Learned estimates of DFT results for known or invented materials (not first-principles results).

ML-r²SCAN and HSE06 gives Zn2Ba2SbAsF2 (P4mm) an ε(0) of 17.2.
ML-r²SCAN+rVV10 gives amorphous Ni77Si13H10 at 1.985 g/cm³ (remark: a learned potential made the glass) a formation energy per atom of -0.04 eV per atom.